Surrogate-model predictions

I4/mcm CoSn2(110) on P6/mmm YCu5(11-21) was studied in ML-estimated r2SCAN+rVV10, where its work of separation equals 2.51 J m-2.